Machine-learning estimates, not calculations

| formula | method | remark | interfacial work of separation [J m-2] |
|---|---|---|---|
| Rh(001)/LiF(001) stack | ML-r²SCAN+rVV10 | this method failed a lab check: a work of adhesion's change between two substrates | 0.48 |
| Sc₂Te₃(001) grown on AlAs(110) | ML-r²SCAN+rVV10 | - | 1.1 |